# Output of a DFT surrogate (not first-principles results)

Within ML-HSE06+SOC, CdS/Al0.6875Ga0.3125Sb on InAs0.6875P0.3125(001) (remark: this method failed a lab check) is found to have a valence band offset Ev(CdS) − Ev(Al0.6875Ga0.3125Sb) of -1.76 eV.
the interface of In0.625Ga0.375As0.5625P0.4375 with In0.5625Al0.4375As, strained to InP (110) was studied in ML-HSE06+SOC (remark: this method failed a lab check), where its valence band offset Ev(In0.625Ga0.375As0.5625P0.4375) − Ev(In0.5625Al0.4375As) equals 0.06 eV.
Al0.25Ga0.75N/In0.1875Al0.8125N on GaN(0001) was studied in ML-HSE06+SOC (remark: this method failed a lab check), where its valence band offset Ev(Al0.25Ga0.75N) − Ev(In0.1875Al0.8125N) equals 0.11 eV.
Al0.0625Ga0.9375N/In0.125Al0.375Ga0.5N on Al0.25Ga0.75N(0001) was studied in ML-HSE06+SOC (remark: this method failed a lab check), where its valence band offset Ev(Al0.0625Ga0.9375N) − Ev(In0.125Al0.375Ga0.5N) equals 0.04 eV.
Within ML-HSE06+SOC, the interface of In0.5Al0.0625Ga0.4375As with In0.125Al0.8125Ga0.0625As0.5625Sb0.4375, strained to In0.625Al0.375As (001) (remark: this method failed a lab check) is found to have a valence band offset Ev(In0.5Al0.0625Ga0.4375As) − Ev(In0.125Al0.8125Ga0.0625As0.5625Sb0.4375) of 0.00 eV.
Within ML-HSE06+SOC, AlAs0.8125P0.1875/In0.375Al0.5Ga0.125As on GaAs(001) (remark: this method failed a lab check) is found to have a valence band offset Ev(AlAs0.8125P0.1875) − Ev(In0.375Al0.5Ga0.125As) of -0.50 eV.
the interface of In0.125Al0.875As with Al0.5625Ga0.4375As, strained to GaAs (001) was studied in ML-HSE06+SOC (remark: this method failed a lab check), where its valence band offset Ev(In0.125Al0.875As) − Ev(Al0.5625Ga0.4375As) equals -0.12 eV.
In0.4375Ga0.5625As0.25P0.75/InP0.625Sb0.375 on InAs(110) was studied in ML-HSE06+SOC (remark: this method failed a lab check), where its valence band offset Ev(In0.4375Ga0.5625As0.25P0.75) − Ev(InP0.625Sb0.375) equals -0.19 eV.